Rough figures, taken from calculations and perturbed at random

HfO2 (Pca21), C_O-Ti_Hf pair | approximate HSE06 | pair binding energy at total charge -3 -0.82 eV